Surrogate-model predictions

According to estimated r2SCAN+rVV10, LaRu2(111) deposited on NdGaO3(110) (remark: this method failed a lab check: work of separation) has a work of separation of 2.2 J m-2.

According to estimated r2SCAN+rVV10, PaIr3(110) deposited on TiAlN2(110) [rock salt (100)] has a work of separation of 3 J m-2.

At the estimated r2SCAN+rVV10 level, YbSi2(10-11) deposited on SrGeTeO6(11-22) (remark: this method failed a lab check: work of separation) shows a work of separation of 2 J m-2.

According to estimated r2SCAN+rVV10, CuAl2(101) deposited on LiTl(110) has a work of separation of 1.5 J m-2.

At the estimated r2SCAN+rVV10 level, Zr5Si3(10-11) deposited on VH2(110) shows a work of separation of 3.2 J m-2.

At the estimated r2SCAN+rVV10 level, Fddd SrN6(011) on Pnnm CaCl2(010) shows a work of separation of 0.6 J m-2.

According to estimated r2SCAN+rVV10, CoGa3(111) deposited on Ca2AsI(0001) (remark: this method failed a lab check: work of separation) has a work of separation of 0.4 J m-2.

According to estimated r2SCAN+rVV10, Y2BiO2(001) deposited on WN(0001) has a work of separation of 4.7 J m-2.

According to estimated r2SCAN+rVV10, CuAl2-structured Ta2Si(112) covered by Sc(0001) (remark: this method has passed no lab check, and failed one on pairs that react) has a work of separation of 3.8 J m-2.

According to estimated r2SCAN+rVV10, cubic perovskite-structured SrMoO3(110) covered by Zr(0001) (remark: this method has passed no lab check, and failed one on pairs that react) has a work of separation of 3.3 J m-2.

According to estimated r2SCAN+rVV10, P63/mcm Zr5Al3C(10-10) on Pnma LaScO3(100) (remark: this method failed a lab check: work of separation) has a work of separation of 1.8 J m-2.

At the estimated r2SCAN+rVV10 level, R-3m Bi(01-12) on Pm-3m BaMoO3(111) shows a work of separation of 1.8 J m-2.